Estimates, from a fitted model

# ML-estimated c lattice parameter [Å]; ML-estimated total thermal conductivity [W/(m K)]; ML-estimated Debye temperature [K]; ML-estimated volume per atom [Å³]
In1.96Ni3.1Se0.944Te0.236S0.72 (space group R-3m, rhombohedral): 15.09 11.3 248 16.70
cerium lithium silicide (CeLi3Si2) (space group P-3m1, trigonal): 7.14 2.31 385 18.59
Fe2.01Co0.024Ru2.98Mn0.006O8 (space group P6_3mc, hexagonal): 10.44 7.6 483 10.36
Ag2WS4 (silver tungsten sulfide) (space group I-42m, tetragonal): 9.64 1.50 153 24.1
ErLiGe (space group P-62m): 4.494 2.74 338 19.68
platinum selenide (PtSe) (space group P4_2/mmc, tetragonal): 6.57 10.7 190 20.7
Li0.75Cs0.25CoFeF6 (space group P4_2/mnm, tetragonal): 10.40 2.25 367 12.59
calcium lithium cobalt bromide (Ca2LiCoBr2) (space group P4_2/mnm, tetragonal): 8.30 2.01 229 24.9
erbium antimonide (ErSb6) (space group P4/nbm, tetragonal): 9.74 9.1 188 28.9
barium nickel nitride (Ba2NiN2) (space group I4/mmm, tetragonal): 13.19 2.22 239 21.7
intermetallic YRhPb5 (space group P4/mmm, tetragonal): 7.85 16.0 141 26.1
lanthanum copper arsenide (LaCuAs2) (space group P4/nmm, tetragonal): 10.42 14.0 276 20.7
CCaO2 (space group I4/mcm, tetragonal): 8.54 4.60 420 13.13
yttrium zirconium nickel arsenide (Y5Zr3Ni16As12) (space group P-62m, hexagonal): 3.775 4.51 355 15.03
V2As0.2S0.8C (space group P6_3/mmc, hexagonal): 12.19 11.4 569 11.69
Gd15C13.3N5.7 (space group P-421c): 6.53 5.00 358 15.66
intermetallic Al2Ga9MgSm2 (space group P4/nmm, tetragonal): 9.43 18.2 302 19.15
Cr3N11Si6 (space group P4bm, tetragonal): 6.85 16.3 800 10.20
lanthanum nickel bismuth antimonide (LaNi0.84Bi1.94Sb0.1) (space group P4/nmm, tetragonal): 9.78 9.6 193 26.4
calcium cobalt niobium oxide (Ca3CoNbO7) (space group I4/mmm, tetragonal): 14.06 1.52 512 12.01
potassium cobalt phosphide (KCo4P3) (space group R-3m, rhombohedral): 11.40 19.4 382 15.07
SrScCaNbSe6 (space group I-4): 13.12 0.82 239 24.8
Hf9Mo3.2W0.8NiO0.84 (space group P6_3/mmc, hexagonal): 8.38 8.3 256 18.51
CuOSmTe (space group P4/nmm, tetragonal): 9.53 2.08 238 19.13